bismuth orthoniobate (BiNbO4) in Pnc2, no. 30 was studied in ML-r²SCAN, where its electron effective mass along the c axis equals 2.45 m_e. Na2HCl in P4/nmm, no. 129 was studied in ML-r²SCAN, where its electron effective mass along the c axis equals 0.67 m_e. Within ML-r²SCAN+rVV10, SrZnOTe in Cmcm, no. 63 is found to have an electron effective mass along the c axis of 0.32 m_e. Mg2ZrSnO6 in C2 was studied in ML-r²SCAN, where its electron effective mass along the c axis equals 0.48 m_e. TlPb(CO3)F in P-6m2 was studied in ML-r²SCAN, where its electron effective mass along the c axis equals 0.68 m_e. Sr19Mg7Zn3Ni5O35 in P21, no. 4 was studied in ML-r²SCAN, where its electron effective mass along the c axis equals 5.3 m_e. Within ML-r²SCAN+rVV10, PbH3SBr3 in Pmc21 is found to have an electron effective mass along the c axis of 0.41 m_e. Ba3MnPd2O9 in P-4, no. 81 was studied in ML-r²SCAN+U, where its electron effective mass along the c axis equals 4.0 m_e.